Au1 Re1 Ta6(201) surface (space group Pm-3, #200) by ML-r²SCAN+rVV10 → work function φ 4.38 eV
As4 Fe1 Ga2 N4 Rh1 (space group P2/m, #10) by ML-r²SCAN → ΔHf -0.19 eV/atom
amorphous Ge0.13S0.87 by ML-HSE (remark: a learned potential made the glass) → predicted Eg (without band tails) 3.23 eV
I6 K2 O18 Pt1 (space group R-3, #148) by ML-r²SCAN → me* 7.5 m₀